Read every value below as a machine-learned estimate of what the stated method would give, not as a calculation or measurement. Some random noise has been added.

Within the ML-estimated HSE06 approximation, the pair binding strength (energy by which the neutral pair lies below its separate neutral constituents) for the As-on-Ge substitution in the first coordination shell of Ta at an interstitial site in Ge takes the value about 0.39 eV.
This section concerns the Bi2SiV complex in Ge, whose full dissociation energy (cost of separating the cluster into a vacancy and individual dopants, all neutral) in ML-estimated HSE06 is 3.2 eV.
Note that the ML-estimated HSE06 binding energy (energy released when two neutral defects form a neutral pair) for interstitial Pt directly beside P on a host lattice site in Ge (Fd-3m) is about 0.9 eV.
Based on ML-estimated HSE06, the pair dissociation energy (energy needed to split the neutral pair into isolated neutral defects) for a defect pair in SiGe (F-43m) with Zr occupying one Si site next to the vanadium interstitial is estimated at 1.57 eV.
Going by ML-estimated HSE06, the pairwise binding energy for Cl at a site normally held by Ge next to an extra vanadium atom between lattice sites in Ge (Fd-3m) (remark: all defects neutral) should be about 2.0 eV.
For reference, the ML-estimated HSE06 interstitial trapping energy for the Co interstitial attached to a dopant-vacancy complex of composition Bi2V in Si (remark: all defects neutral) is 2.1 eV.
Q: What is the ML-estimated HSE06 stepwise interstitial binding energy for a single Nb interstitial bound to the GeV cluster in silicon (remark: all defects neutral)? A: about 3.00 eV.
We report the ML-estimated HSE06 neutral-interstitial binding energy for the C4V cluster in silicon after capturing an extra Mo atom between lattice sites as 2.4 eV.
Within ML-estimated HSE06, the complex binding energy (sum of the two neutral formation energies minus that of the neutral pair) for one Zr atom in place of a host Si atom paired with a single Zn atom replacing Si at nearest-neighbour distance in SiGe comes to 0.5 eV.
Within ML-estimated HSE06, the pair binding energy for the Na-on-Si substitution and the Cr-on-Si substitution side by side in silicon (remark: all defects neutral) comes to 1.41 eV.
In the case of a pair of adjacent defects in Si comprising W occupying one Si site and a single Se atom replacing Si, the binding energy (cost of moving the two defects far apart, all species neutral) from ML-estimated HSE06 is 1.7 eV.
This section concerns Ba occupying one Si site paired with the W-on-Si substitution at nearest-neighbour distance in silicon, whose binding energy (drop in energy from two distant neutral defects to one neutral pair) in ML-estimated HSE06 is about 2.3 eV.
In ML-estimated HSE06, the binding energy of the added interstitial associated with the defect in germanium made by adding the N_i defect to a single Bi3V defect (remark: all defects neutral) is 1.7 eV.
With ML-estimated HSE06, the attachment energy (one extra neutral interstitial joining a neutral cluster, positive if bound) for one Ta atom in an interstitial position held at a monovacancy with one In substituted in its first shell in germanium is 1.9 eV.
Property: binding energy (neutral pair relative to its separate neutral parts, positive if bound); system: the nearest-neighbour configuration of O on the Si sublattice and a single Ga atom replacing Ge in SiGe; ML-estimated HSE06 value: 1.5 eV.
Checked the ML-estimated HSE06 pair stabilization energy (energy saved by combining two neutral defects into a neutral complex) for a defect pair in SiGe, ordered as zinc blende (the real alloy is random) with the Pt-on-Ge substitution next to the Ga_Si substitutional defect and got -0.2 eV.
